Estimates, from a fitted model

# ML-estimated bandgap [eV]; ML-estimated formation enthalpy [eV/atom]; ML-estimated compression modulus [GPa]
Cu2CdGe0.4Sn0.6Se4: 1.0 -0.42 61
EuPt3S4: 0.9 -0.91 112
Cs0.7K0.3H3Se2O6: 4.7 -1.14 18.9
Cs2Li0.92H0.08AsO4 (Cmc21): 5.2 -2.01 31.6
Li2CoS2: 1.9 -1.09 46.0
ZnSe0.64O0.36: 2.3 -1.15 85
Cd0.6Ga0.4Sb0.8Te0.2: 0.56 -0.20 48.3
Rb3NbSe4: 2.5 -1.26 16.1
Al3CuP2S2: 2.2 -0.88 86
As18H19BrO3 (P-1): 2.2 -0.09 13.6
AgC2H4N2O0.1S0.9: 3.8 0.04 14.5
LaYbFe2O6: 2.0 -2.80 160
CoI1.98Br0.02O6: 3.6 -0.58 29.8
tetragonal Cu2Mn0.4Mg0.6SnS4 (I-4): 1.6 -0.68 69
InCoO3: 1.5 -1.56 204
Mg0.75Ca0.25S: 4.6 -1.91 70
Cs2Cd5As4: 0.63 -0.38 30.3
CdH8C2S1.85Se0.15I2N4: 3.3 -0.25 11.9
monoclinic Dy4Ti(SO)4 (C2/m): 0.9 -3.03 101
MnC2(ON)2: 4.6 -0.76 47.5
orthorhombic SrYAgTe3 (Cmcm): 1.5 -1.36 39.5
BaFe2S2.81Te0.19: 0.21 -1.19 41.8
Ge0.28Ba0.72Sb2Te4: 0.42 -0.48 31.3
Ba2Na2CaSb8O20: 3.3 -2.02 83
Br6Pb3.7Sn0.3Se: 2.5 -0.85 23.6
CaTa0.9Nb0.1NO2: 2.4 -2.60 174
Li0.9Cu0.1GaGe2Se6: 2.3 -0.62 31.4
Ga0.98Al0.02N: 3.4 -0.75 202
Pb3MgTa2O9: 3.7 -2.37 111
Nb2CuPSe10: 1.1 -0.51 27.0
LuZnEr0.05Fe0.95O4: 2.3 -2.57 160
triclinic SmAsS4 (P-1): 2.3 -1.03 38.7